Estimated by a model fitted to DFT

wurtzite GaN [P63mc], complex of Al in place of one Ga atom and a Ni interstitial
functional: ML-estimated HSE06
remark: shallow levels aren't counted
transition level for +1/0 relative to the VBM: 1.83 eV

monoclinic HfO2 [P21/c], nearest-neighbour configuration of an interstitial Cu atom and the Al-on-Hf substitution
functional: surrogate HSE06
remark: shallow levels aren't counted
ε(+1/0) referenced to the valence band edge: 2.87 eV

silicon, Ag on Si's site next to interstitial Cr
functional: estimated HSE06
pair binding energy (Ag_Si(0) + Cr_i(+1) → Ag_Si–Cr_i(+1)): 1.03 eV

alpha-SnO, complex of tantalum substituting for tin and yttrium in place of one tin atom
functional: ML-predicted HSE06
pair binding energy at total charge +2: -0.16 eV

wurtzite AlN [P63mc], Sc on Al's site next to interstitial O
functional: surrogate HSE06
fixed-charge binding energy for Sc_Al(0) + O_i(0) → Sc_Al–O_i(0): 0.52 eV

monoclinic ZrO2, Ca on Zr's site next to interstitial N
functional: estimated HSE06
remark: shallow levels aren't counted
thermodynamic -1/-3 level above the valence band: 3.09 eV

zincite (ZnO), V_Zn-O_i pair
functional: estimated HSE06
binding energy (attraction positive) for v_Zn(0) + O_i(+1) → v_Zn–O_i(+1): 2.62 eV

hexagonal La2O3, Be at an interstitial site directly beside a vacancy left by a missing La atom
functional: estimated HSE06
remark: shallow levels aren't counted
+1/-1 charge-state transition energy above the VBM: 1.26 eV

zinc-blende GaAs, Ag on Ga's site next to Se on As's site
functional: ML-estimated HSE06
binding energy (positive if they attract) (Fermi level at the valence band's top): 0.45 eV

ZrSiO4, Cl substituting O and migrating via a O vacancy carrying total charge +3, zircon-type
functional: ML-estimated r2SCAN
activation energy for migration: 2.66 eV

HfSiO4 [I41/amd], Mn in interstitial configuration, q = +2, zircon-type
functional: estimated r2SCAN
activation energy for migration: 0.33 eV

θ-Al2O3 [C2/m], F-on-O substitution next to Sr at a site normally held by Al
functional: surrogate HSE06
remark: shallow levels aren't counted
0/-2 level, VBM-referenced: 6.31 eV